{"formula": "cesium indium arsenide Cs9In5As8", "sg": "Ccce, orthorhombic", "xc": "ML-r2SCAN+rVV10", "mh [m_0]": 2.43}
{"formula": "Cs2PdPu3O12", "sg": "C2/m", "xc": "ML-r2SCAN meta-GGA", "mh [m_0]": 2.76}
{"formula": "Li8Zn2As2Se3", "sg": "Pmn21", "xc": "ML-r2SCAN+rVV10", "mh [m_0]": 0.52}
{"formula": "Be4SbPO", "sg": "C2/c", "xc": "ML-r2SCAN+rVV10", "mh [m_0]": 0.33}
{"formula": "Na4Ca2GeSe2", "sg": "P-3m1, trigonal", "xc": "ML-r2SCAN meta-GGA", "mh [m_0]": 0.97}
{"formula": "Cs2CuICl6", "sg": "I4/mmm", "xc": "ML-r2SCAN+rVV10", "mh [m_0]": 0.46}
{"formula": "B3AsO6", "sg": "P1, triclinic", "xc": "ML-r2SCAN meta-GGA", "mh [m_0]": 3.8}
{"formula": "plutonium magnesium hafnium oxide PuMgHfO5", "sg": "C2/c, monoclinic", "xc": "ML-r2SCAN meta-GGA", "mh [m_0]": 7.0}
{"formula": "Ba2SrCa6Mg9Mo6O36", "sg": "P-1, triclinic", "xc": "ML-r2SCAN meta-GGA", "mh [m_0]": 4.8}
{"formula": "lithium holmium cadmium phosphide LiHoCdP2", "sg": "P2/m, monoclinic", "xc": "ML-HSE06 with spin-orbit coupling where it matters, averaged at 300 K, over all directions", "avg. mh* at the HSE06 level [m_0]": 0.35}
{"formula": "Cs5Tl15Br4Cl4F12", "sg": "P-1, triclinic", "xc": "ML-r2SCAN+rVV10", "mh [m_0]": 2.35}
{"formula": "SrGe(AlO3)2", "sg": "R-3, rhombohedral", "xc": "ML-r2SCAN meta-GGA", "mh [m_0]": 3.20}
{"formula": "indium gallium iodide InGaI4", "sg": "I-4, tetragonal", "xc": "ML-r2SCAN+rVV10", "mh [m_0]": 1.31}
{"formula": "ZnGa(CN2)N", "sg": "Pmn2_1, orthorhombic", "xc": "ML-r2SCAN+rVV10", "mh [m_0]": 1.39}
{"formula": "cobalt zirconium fluoride CoZrF6", "sg": "C2/m, monoclinic", "xc": "ML-r2SCAN+U+rVV10", "mh [m_0]": 31.6}
{"formula": "MgFe3Ge2O8", "sg": "R-3m, rhombohedral", "xc": "ML-r2SCAN+U", "mh [m_0]": 12.9}
{"formula": "Na2SrGeI6", "sg": "R3, rhombohedral", "xc": "ML-r2SCAN+U", "mh [m_0]": 3.3}
{"formula": "K3AgP2S7", "sg": "P2_1/c, monoclinic", "xc": "ML-r2SCAN+rVV10", "mh [m_0]": 3.3}
{"formula": "Zn8Te7S", "sg": "R3m, rhombohedral", "xc": "ML-r2SCAN, averaged at 300 K, over all directions", "average hole effective mass [m_0]": 0.50}
{"formula": "gadolinium bismuth bromide GdBiBr6", "sg": "C2, monoclinic", "xc": "ML-r2SCAN+rVV10", "mh [m_0]": 1.93}
{"formula": "Ba3Ho3Fe2Ag3Se12", "sg": "P-1, triclinic", "xc": "ML-r2SCAN meta-GGA", "mh [m_0]": 1.33}
{"formula": "calcium strontium manganese oxide CaSr14MnO16", "sg": "Pmmm, orthorhombic", "xc": "ML-r2SCAN+U", "mh [m_0]": 10.0}
{"formula": "LiZnVO4·2H2O", "sg": "P-1, triclinic", "xc": "ML-r2SCAN meta-GGA", "mh [m_0]": 6.3}
{"formula": "W7H14N4OS", "sg": "P-1, triclinic", "xc": "ML-r2SCAN+rVV10", "mh [m_0]": 2.56}
{"formula": "potassium magnesium tin oxide K2MgSnO4", "sg": "I-4, tetragonal", "xc": "ML-r2SCAN meta-GGA", "mh [m_0]": 5.2}
{"formula": "barium zirconium oxide Ba6ZrO8", "sg": "Fm-3m, cubic", "xc": "ML-r2SCAN meta-GGA", "mh [m_0]": 1.58}
{"formula": "hafnium titanium vanadium oxide HfTiVO6", "sg": "P4_2nm, tetragonal", "xc": "ML-r2SCAN+U", "mh [m_0]": 8.0}
{"formula": "magnesium molybdenum oxide Mg11Mo12O48", "sg": "P-1, triclinic", "xc": "ML-r2SCAN+U", "mh [m_0]": 28.6}
{"formula": "potassium sodium cobalt oxide KNaCoO3", "sg": "Cmcm, orthorhombic", "xc": "ML-r2SCAN+U", "mh [m_0]": 4.8}
{"formula": "barium indium nickel selenide BaIn6Ni2Se12", "sg": "P31c, trigonal", "xc": "ML-r2SCAN+rVV10", "mh [m_0]": 2.26}
{"formula": "C7H6NbCl3N2", "sg": "Cc, monoclinic", "xc": "ML-r2SCAN+rVV10", "mh [m_0]": 7.8}
{"formula": "Cs2Ga2O(BO3)2", "sg": "P2_1/c, monoclinic", "xc": "ML-r2SCAN meta-GGA", "mh [m_0]": 22.5}